Machine-learning estimates, not calculations

## cubic Cr₃Si(100) on a cubic BP(100) substrate
ML-predicted r2SCAN+rVV10 results
remark: this method failed a lab check: work of separation
interface separation energy: 4.57 J m-2

## tetragonal Nb₄O₅(201) on a tetragonal Bi₂O₂Te(112) substrate
ML-predicted r2SCAN+rVV10 results
remark: this method failed a lab check: work of separation
interface separation energy: 1.08 J m-2

## hexagonal MoN(11-20) on a hexagonal AuSn(0001) substrate
ML-predicted r2SCAN+rVV10 results
interface separation energy: 2.21 J m-2

## cubic LaSe(100) on a hexagonal Ru(0001) substrate
ML-predicted r2SCAN+rVV10 results
interface separation energy: 2.32 J m-2

## Fe(110) on GaN(11−20) (wurtzite structure)
ML-predicted r2SCAN+rVV10 results
remark: this method failed its lab check
work of interfacial separation per unit area: 2.65 J m-2

## orthorhombic CaTi₂O₄(001) on a hexagonal Be(10-11) substrate
ML-predicted r2SCAN+rVV10 results
interface separation energy: 1.8 J m-2

## tetragonal Gd₂BiO₂(103) on a tetragonal AlGaAs₂(100) [zincblende (110)] substrate
ML-predicted r2SCAN+rVV10 results
remark: this method failed a lab check: work of separation
interface separation energy: 0.96 J m-2

## rhombohedral Bi(0001) on a hexagonal AlN(0001)A substrate
ML-predicted r2SCAN+rVV10 results
remark: this method failed a lab check: work of separation
interface separation energy: 1.17 J m-2

## cubic CuAu₃(111) on a cubic HoAs(100) substrate
ML-predicted r2SCAN+rVV10 results
interface separation energy: 1.63 J m-2

## K(110) coating on Al-terminated V₂AlC(0001)
ML-predicted r2SCAN+rVV10 results
remark: this method has passed no lab check, and failed one on pairs that react
work of interfacial separation per unit area: 0.84 J m-2

## cubic VN(100) on an orthorhombic Sb₂Se₃(101) substrate
ML-predicted r2SCAN+rVV10 results
remark: this method failed a lab check: work of separation
interface separation energy: 0.68 J m-2

## Ti(0001) on PdCoO2(01−12) (delafossite structure)
ML-predicted r2SCAN+rVV10 results
remark: this method has passed no lab check, and failed one on pairs that react
work of interfacial separation per unit area: 4.93 J m-2